Crystal & Symmetry & Method & Linear pressure coefficient of E$_g$ [meV/GPa] \\
\hline
Hf$_2$S$_6$Zr & C2/m & ML-r2SCAN+rVV10 & -156 \\
Al$_2$GaO$_7$Ta & Imma & ML-r2SCAN & 6 \\
BaMg$_3$Se$_4$ & P4/mmm & ML-r2SCAN+rVV10 & -16 \\
Ra3V4O13 & C2/c & ML-r2SCAN & 9 \\
AgF$_6$FeMn & Pc & ML-r2SCAN+U & -47 \\
Cl$_2$H$_4$Si$_6$ & P2$_1$/c & ML-r2SCAN+rVV10 & -108 \\
HN$_3$NaO$_2$ & P2$_1$/c & ML-r2SCAN & -26 \\
MnO$_8$PbS$_2$ & R$\bar{3}$ & ML-r2SCAN+U & 29 \\
LaNiO$_4$ & P$\bar{1}$ & ML-r2SCAN+U & -2 \\
ordered Mg$_{0.25}$Hg$_{0.75}$O & Cm & ML-r2SCAN & -5 \\
Ba$_{10}$O$_{10}$RbSe$_6$Ta$_3$ & P$\bar{4}$3m & ML-r2SCAN+rVV10 & 1 \\
AsLi$_{10}$Se$_{18}$Sn$_7$ & I$\bar{4}$3m & ML-r2SCAN+rVV10 & 0 \\